crystal, space group, system, functional, energy cost of swapping two nearby atoms [eV]
BeSnP2, Pna21, "Sn and Be on each other's sites, charge: 0", ML-r2SCAN meta-GGA, 1.34